ML-r²SCAN+rVV10 gives In10CdGeTe13S5 in No. 8 a density of 5.18 g/cm³.
ML-r²SCAN predicts that C4H8CrO5 in No. 15 has a density of 1.87 g/cm³.